Surrogate-model predictions

| Crystal | Method | Work of separation [J/m²] |
|---|---|---|
| rhombohedral Zr3O(0001)/cubic Na(110) interface | ML-r2SCAN+rVV10 | 1.32 |